Approximate values: calculated results with some random noise added.

The approximate HSE06+SOC value of the E$_{v}$(first layer) - E$_{v}$(second layer) for a GaAs$_{0.125}$P$_{0.875}$/In$_{0.375}$Al$_{0.25}$Ga$_{0.375}$P heterostructure (substrate: GaAs(110)) is about 0.31 eV.
According to approximate HSE06 hybrid DFT, the segregation energy from bulk GaAs for cadmium substituted for gallium or indium at the interface between In$_{0.25}$Ga$_{0.75}$As and the GaAs(001) substrate (incorporated dose: 1.56x10^14 at/cm2) equals about -0.3 eV.
Result for the V$_{O}$–Mg$_{Ti}$ center in rutile (TiO$_{2}$) (remark: sensitive to the host's soft mode; the host may rearrange around Mg_Ti–v_O(+2)), approximate HSE06 hybrid DFT level, pair binding energy (Mg$_{Ti}^{0}$ + V$_{O}^{2+}$ -> (Mg$_{Ti}$-V$_{O}$)$^{2+}$, > 0 is attractive): about 0.47 eV.
Note on Sn on Si's site next to interstitial F in diamond cubic Si (Fd-3m): pair binding energy (neutral defects, > 0 is attractive) with approximate HSE06 hybrid DFT is -0.1 eV.
Our approximate r2SCAN meta-GGA estimate of the pair binding energy (Ga$_{In}^{0}$ + N$_{O}^{0}$ -> (Ga$_{In}$-N$_{O}$)$^{0}$, > 0 is attractive) for the N$_{O}$–Ga$_{In}$ center in cubic In$_{2}$O$_{3}$ is -0.1 eV.
What does approximate HSE06 hybrid DFT give for the (1+/0) defect level below the bottom of the conduction band of the Mn$_{Ga}$–Mg$_{Ga}$ center in wurtzite GaN? 2.57 eV.
Property: (1+/1−) defect level above the top of the valence band; system: the Sn$_{Ga}$–C$_{O}$ center in β-Ga$_{2}$O$_{3}$; approximate r2SCAN meta-GGA value: about 2.5 eV.
In approximate r2SCAN meta-GGA, the energy for Ge-site substitution in the Si$_{0.25}$Ge$_{0.75}$ interior with respect to the main interfacial site associated with bismuth replacing germanium or silicon at the interface between the Ge layer and the Si$_{0.25}$Ge$_{0.75}$(001) substrate (incorporated dose: 1.59x10^14 at/cm2) (remark: the alloy is an ordered stand-in) is 0.0 eV.
If approximate PBE0 is used for the Si$_{Y}$–Ca$_{Y}$ center in cubic Y$_{2}$O$_{3}$, the resulting pair binding energy (Ca$_{Y}^{1-}$ + Si$_{Y}^{2+}$ -> (Ca$_{Y}$-Si$_{Y}$)$^{1+}$, > 0 is attractive) is about 0.88 eV.
